Surrogate-model predictions

Task: estimate the ML-estimated HSE06 result for a complex of S replacing a Ge atom and an extra, interstitial Ni atom in diamond-cubic Ge.
Answer: binding energy (positive if they attract) (Fermi level at the conduction band's bottom) 0.46 eV

Task: estimate the surrogate HSE06 result for the Lu_Ti-Nb_Ti pair in anatase TiO2.
Answer: binding energy for Lu_Ti(0) + Nb_Ti(+1) → Lu_Ti–Nb_Ti(+1) -0.01 eV

Q: What does ML-estimated HSE06 give for Ag occupying one Ga site in the first coordination shell of interstitial Ga in beta-Ga2O3?
A: The energy lowering upon pairing, Ag_Ga(-2) + Ga_i(+3) → Ag_Ga–Ga_i(+1) is 3.4 eV.

Q: What does ML-estimated HSE06 give for Zn on the Si sublattice adjacent to Zn occupying one C site in 4H-SiC?
A: The binding energy of the complex formed via Zn_C(+1) + Zn_Si(0) → Zn_C–Zn_Si(+1) is 2.36 eV.

Task: estimate the ML-HSE06 result for a single Si vacancy next to N occupying one Si site in sinoite (Si2N2O).
Answer: binding energy (attraction positive) for N_Si(0) + v_Si(0) → N_Si–v_Si(0) 1.86 eV

Task: estimate the surrogate HSE06 result for one Y atom in place of a host Sc atom in the first coordination shell of a single C atom replacing O in cubic Sc2O3 in Ia-3.
Answer: binding energy (positive if they attract) (C_O(-2) + Y_Sc(0) → C_O–Y_Sc(-2)) 0.16 eV

Q: What does ML-predicted HSE06 give for an extra, interstitial O atom beside a Hf vacancy in monoclinic HfO2 in P21/c?
A: The binding energy with pair and constituents neutral is 1.94 eV.

Q: What does surrogate HSE06 give for a C interstitial beside a Be atom at an interstitial site in corundum (Al2O3)?
A: The binding energy (positive if they attract) (Be_i(+2) + C_i(0) → Be_i–C_i(+2)) is 1.14 eV.

Q: What does ML-estimated HSE06 give for the Si_O-V_O complex in monoclinic ZrO2?
A: The neutral binding energy is 3.33 eV.

Q: What does ML-predicted HSE06 give for one Zr atom in place of a host Si atom and Lu on the Si sublattice side by side in alpha-quartz SiO2 in P3221?
A: The binding energy (positive if they attract) (Lu_Si(+1) + Zr_Si(0) → Lu_Si–Zr_Si(+1)) is 0.71 eV.

Task: estimate the surrogate HSE06 result for the nearest-neighbour pair of the Ga_i defect and Li at a site normally held by Ga in wurtzite GaN in P63mc.
Answer: equilibrium binding energy at the conduction band's bottom 3.19 eV

Task: estimate the surrogate HSE06 result for the 1NN complex of H at an interstitial site with substitutional C on the As site in zinc-blende GaAs in F-43m.
Answer: energy released by the reaction C_As(-1) + H_i(+1) → C_As–H_i(0) 1.36 eV

Task: estimate the ML-HSE06 result for the C-on-Si substitution and Na at a site normally held by Si on neighbouring sites in zircon (ZrSiO4).
Answer: energy released by the reaction C_Si(0) + Na_Si(-3) → C_Si–Na_Si(-3) 0.77 eV

Q: What does estimated HSE06 give for a complex of a vacant Te site and the Sn-on-Zn substitution at nearest-neighbour separation in zinc-blende ZnTe?
A: The binding energy (attraction positive) for Sn_Zn(0) + v_Te(+2) → Sn_Zn–v_Te(+2) is 0.78 eV.

Q: What does ML-estimated HSE06 give for Mn on Cu's site next to Zn on Cu's site in Cu2O in Pn-3m?
A: The binding energy for all-neutral constituents is 0.37 eV.

Q: What does ML-HSE06 give for a Ni atom at an interstitial site beside an extra, interstitial Na atom in Si-I?
A: The pair binding energy at total charge +1 is 0.06 eV.

Task: estimate the surrogate HSE06 result for the I-on-N substitution and Cl at a site normally held by N on neighbouring sites in bulk hexagonal BN.
Answer: binding energy (positive if they attract) (Cl_N(0) + I_N(0) → Cl_N–I_N(0)) 0.87 eV

Q: What does ML-HSE06 give for a complex of the Ge vacancy and S on the O sublattice at nearest-neighbour separation in quartz-type GeO2?
A: The binding energy (positive if they attract) (S_O(+2) + v_Ge(0) → S_O–v_Ge(+2)) is 7.48 eV.

Q: What does ML-estimated HSE06 give for the Si_O-Ni_i complex in antiferrodistortive SrTiO3?
A: The binding energy in the neutral charge state is 0.93 eV.

Q: What does ML-estimated HSE06 give for Hf substituting for Zn and an extra H atom between lattice sites on neighbouring sites in zinc-blende ZnS?
A: The charge-neutral pair binding energy is 2.07 eV.

Task: estimate the ML-predicted HSE06 result for a nearest-neighbor pair of a copper atom at an interstitial site and gallium at a magnesium site in MgO in Fm-3m.
Answer: fixed-charge binding energy for Ga_Mg(-1) + Cu_i(-1) → Ga_Mg–Cu_i(-2) 0.48 eV

Q: What does surrogate HSE06 give for substitutional Si on the Ga sublattice beside a Mg atom occupying an In site in InGaZnO4 in P2/m (an ordered alloy)?
A: The binding energy of the neutral pair is 2.86 eV.

Q: What does ML-estimated HSE06 give for B on Si's site next to Be on Si's site in β-Si3N4?
A: The energy gain upon B_Si(0) + Be_Si(0) + h⁺ → B_Si–Be_Si(+1) is 1.1 eV.

Task: estimate the ML-estimated HSE06 result for the first-neighbour pair formed by one La atom in place of a host Hf atom and Ga at a site normally held by Hf in HfZrO4 in Pc (an ordered alloy).
Answer: defect-pair binding energy for Ga_Hf(-1) + La_Hf(-1) → Ga_Hf–La_Hf(-2) 0.13 eV

Q: What does ML-HSE06 give for the Y_Al-Ni_i pair in wurtzite AlN?
A: The binding energy for E_F pinned at the valence band's top is 0.22 eV.

Q: What does ML-HSE06 give for the Mo_W-Nb_W pair in 2H-WS2 in P63/mmc?
A: The energy lowering upon pairing, Mo_W(0) + Nb_W(-1) → Mo_W–Nb_W(-1) is -0.17 eV.

Q: What does ML-HSE06 give for the nearest-neighbour configuration of Bi on the C sublattice and As at a site normally held by C in cubic diamond (C)?
A: The fixed-charge binding energy (q = +1) is -1.37 eV.

Task: estimate the ML-estimated HSE06 result for a nearest-neighbor pair of a V_S vacancy and iron on the molybdenum site in bulk 2H-MoS2.
Answer: neutral binding energy 0.09 eV

Task: estimate the ML-HSE06 result for the Co_i defect next to a single As atom replacing Ca in fluorite CaF2.
Answer: neutral complex dissociation energy 3.51 eV

Task: estimate the estimated HSE06 result for F on O's site next to interstitial N in bixbyite In2O3.
Answer: equilibrium binding energy at the conduction band's bottom 0.95 eV

Q: What does ML-HSE06 give for a single Ta atom replacing Ga as a nearest neighbour of interstitial Cr in zinc-blende GaP?
A: The binding energy (positive if they attract) (between neutral defects) is 0.81 eV.

Task: estimate the ML-HSE06 result for the first-neighbour pair formed by Si substituting for Hf and Na occupying one Hf site in hafnon, HfSiO4.
Answer: binding energy (positive if they attract) (Na_Hf(-2) + Si_Hf(0) → Na_Hf–Si_Hf(-2)) 0.91 eV